Learned estimates of DFT results.

Zn(0001) on a LaInO₃(001) substrate / ML-r2SCAN+rVV10 with HSE06 band edges / barrier height Φ_Bn: 1.38 eV
Bi₃MgLaNa₃CsTe₉ (space group Cmcm) / ML-DFT-r2SCAN / high-frequency dielectric constant ε_∞ (r2SCAN): 10.7